R$\bar{3}$m SrSn$_2$As$_2$(0001) contact to Fm$\bar{3}$m RbI(100) / ML-r2SCAN+rVV10 with HSE06 band edges (remark: this method failed a lab check) / hole barrier: 2.50 eV
P4$_2$/mnm IrO$_2$(100) contact to F$\bar{4}$3m BN(100) / ML-r2SCAN+rVV10 with HSE06 band edges (remark: this method failed a lab check) / hole barrier: 1.45 eV
Pm$\bar{3}$m NbO(110) contact to C2/m MgMoO$_4$(110) / ML-r2SCAN+rVV10 with HSE06 band edges (remark: this method failed a lab check) / hole barrier: 4.50 eV
P63/mmc Co(10-10) on P-3m1 SrMg2As2(10-11) / ML-r2SCAN+rVV10 with HSE06 band edges (remark: this method failed a lab check) / hole barrier: 1.31 eV
P2$_1$3 PtAl(111) contact to P$\bar{3}$m1 CaO$_2$H$_2$(0001) / ML-r2SCAN+rVV10 with HSE06 band edges (remark: this method failed a lab check) / hole barrier: 4.39 eV
Im$\bar{3}$m Fe(100) contact to P6$_3$/mmc YCuO$_2$(11$\bar{2}$2) / ML-r2SCAN+rVV10 with HSE06 band edges (remark: this method failed a lab check) / hole barrier: 2.15 eV
Fm$\bar{3}$m LuS(100) contact to Fm$\bar{3}$m CaSe(100) / ML-r2SCAN+rVV10 with HSE06 band edges (remark: this method failed a lab check) / hole barrier: 2.70 eV
Pm$\bar{3}$m CoAl(110) contact to P4/nmm WO$_3$(001) / ML-r2SCAN+rVV10 with HSE06 band edges (remark: this method failed a lab check) / hole barrier: 2.40 eV
Pm$\bar{3}$m LaSn$_3$(110) contact to P4$_2$/mnm MgF$_2$(100), lattice match 2 / ML-r2SCAN+rVV10 with HSE06 band edges (remark: this method failed a lab check) / hole barrier: 7.76 eV
P$\bar{3}$m1 TiSe$_2$(0001) contact to R$\bar{3}$c LaAlO$_3$(0001) / ML-r2SCAN+rVV10 with HSE06 band edges (remark: this method failed a lab check) / hole barrier: 2.10 eV
Fm$\bar{3}$m Pt(111) contact to Cmmm CdUO$_4$(010) / ML-r2SCAN+rVV10 with HSE06 band edges (remark: this method failed a lab check) / hole barrier: 2.29 eV
P6$_3$/mmc Ti(0001) contact to R$\bar{3}$m GeSb$_2$S$_4$(0001), lattice match 2 / ML-r2SCAN+rVV10 with HSE06 band edges (remark: this method failed a lab check) / hole barrier: 0.66 eV
R$\bar{3}$m PdCoO$_2$(01$\bar{1}$5) contact to Pmc2$_1$ AlInN$_2$(010) [wurtzite (10-10)] / ML-r2SCAN+rVV10 with HSE06 band edges (remark: this method failed a lab check) / hole barrier: 1.58 eV
P4$_2$/mnm RuO$_2$(100) contact to P6$_3$/m Si$_3$N$_4$(0001) / ML-r2SCAN+rVV10 with HSE06 band edges (remark: this method failed a lab check) / hole barrier: 0.92 eV
I41md NbP(001) on P42/mnm MgSb2O6(100) / ML-r2SCAN+rVV10 with HSE06 band edges (remark: this method failed a lab check) / hole barrier: 3.41 eV
Pm$\bar{3}$m CoAl(110) contact to Pna2$_1$ CdP$_2$(110) / ML-r2SCAN+rVV10 with HSE06 band edges (remark: this method failed a lab check) / hole barrier: 1.17 eV
Pm-3m ScRh3(110) on P-4m2 AlInAs2(100) [zincblende (110)] / ML-r2SCAN+rVV10 with HSE06 band edges (remark: this method failed a lab check) / hole barrier: 0.76 eV
P6$_3$/mmc Ti(0001) contact to Fm$\bar{3}$m NaCl(100) / ML-r2SCAN+rVV10 with HSE06 band edges (remark: this method failed a lab check) / hole barrier: 5.66 eV
Pmmn RuB$_2$(110) contact to I$\bar{4}$2d AgGaS$_2$(110) / ML-r2SCAN+rVV10 with HSE06 band edges (remark: this method failed a lab check) / hole barrier: 1.71 eV
Im$\bar{3}$m W(100) contact to P4/n SrBr$_2$(001) / ML-r2SCAN+rVV10 with HSE06 band edges (remark: this method failed a lab check) / hole barrier: 3.96 eV
P$\bar{6}$m2 MoC(10$\bar{1}$0) contact to I4/mmm Ba$_2$ZrS$_4$(001) / ML-r2SCAN+rVV10 with HSE06 band edges (remark: this method failed a lab check) / hole barrier: 1.84 eV
P6$_3$/mmc Mg(0001) contact to I$\bar{4}$2d SiO$_2$(001), lattice match 2 / ML-r2SCAN+rVV10 with HSE06 band edges (remark: this method failed a lab check) / hole barrier: 5.57 eV
P63/mmc Zr2InN(0001) on I-42d CdGeAs2(110) / ML-r2SCAN+rVV10 with HSE06 band edges (remark: this method failed a lab check) / hole barrier: 0.59 eV
Fm-3m Ag(111) on P21/c Ca3WO6(001) / ML-r2SCAN+rVV10 with HSE06 band edges (remark: this method failed a lab check) / hole barrier: 3.35 eV
P4$_2$/mnm V$_8$N(100) contact to Fm$\bar{3}$m NaCl(100) / ML-r2SCAN+rVV10 with HSE06 band edges (remark: this method failed a lab check) / hole barrier: 5.47 eV
Pm$\bar{3}$m NiAl(110) contact to F$\bar{4}$3m ScPtSb(110) / ML-r2SCAN+rVV10 with HSE06 band edges (remark: this method failed a lab check) / hole barrier: -0.02 eV
Fd-3m LuIr2(111) on C2/c Ta2O5(100) / ML-r2SCAN+rVV10 with HSE06 band edges (remark: this method failed a lab check) / hole barrier: 4.16 eV
Fm$\bar{3}$m Au(111) contact to Pnna SnWO$_4$(100), lattice match 2 / ML-r2SCAN+rVV10 with HSE06 band edges (remark: this method failed a lab check) / hole barrier: 1.39 eV
Pm$\bar{3}$m RuAl(100) contact to C2/m As$_2$Te$_3$(001) / ML-r2SCAN+rVV10 with HSE06 band edges (remark: this method failed a lab check) / hole barrier: 0.48 eV
Fm$\bar{3}$m InTe(111) contact to P6$_3$/mmc MoSe$_2$(0001) / ML-r2SCAN+rVV10 with HSE06 band edges (remark: this method failed a lab check) / hole barrier: 0.97 eV
I4/mmm Mn$_2$Au(001) contact to Cmc2$_1$ Ge$_2$ON$_2$(110) / ML-r2SCAN+rVV10 with HSE06 band edges (remark: this method failed a lab check) / hole barrier: 3.14 eV
P6$_3$/mmc Ti$_2$AlN(0001) contact to Immm Sr$_2$PdO$_3$(001) / ML-r2SCAN+rVV10 with HSE06 band edges (remark: this method failed a lab check) / hole barrier: 1.31 eV